Estimated by a model fitted to DFT

| compound | system | method | energy gain upon Ta_Ge(0) + v_O(0) → Ta_Ge–v_O(0) [eV] |
|---|---|---|---|
| quartz-type GeO2 | Ta on Ge's site next to a vacancy of O | estimated HSE06 | 0.34 |